Neural-network predictions for real and hypothetical materials (not simulated directly):

ZrSi$_2$Sn$_2$GeSe$_4$S$_8$ [P2] was studied in ML-r2SCAN+rVV10, where its predicted E$_g$ (with SOC) equals 1.36 eV.